Predictions of a model fitted to DFT for possibly hypothetical materials (not calculations)

formula & symmetry & case & theory & remark & result \\
\hline
Zr₀.₆₄Si₀.₁₉Ta₀.₁₇Ox glass & - & - & ML-r2SCAN+rVV10 & a learned potential made the glass & energy of formation -3.40 eV atom⁻¹ \\
Eu₂AuGe₃ & No. 69 & (110)-oriented surface & ML-r2SCAN & - & surface energy 0.86 J m⁻² \\
Te₀.₅₉S₀.₃₅In₀.₀₆ glass & - & - & ML-r2SCAN with HSE06's shift & a learned potential made the glass; this method failed a lab check & estimated optical band gap E_g from the Tauc plot 0.61 eV \\
ZnGa2SiP4 & I-42m & (001) surface & ML-r2SCAN & - & surface energy 1.17 J m⁻² \\
LaFe4B4 & P42/n & (110) surface & ML-r2SCAN & - & E_vac − E_F 2.36 eV \\
Ca₆CeO₈ & No. 8 & - & ML-r2SCAN & - & α_V/3 at 300 K 11.9 ×10⁻⁶ K⁻¹ \\
ZrRuSi/β-Ga₂O₃(001) stack & - & - & ML-r2SCAN & - & areal energy density of the interface -0.82 J m⁻² \\
MgZrSi₃O₉ & No. 2 & (201̄)-oriented surface & ML-r2SCAN & - & surface energy 1.14 J m⁻² \\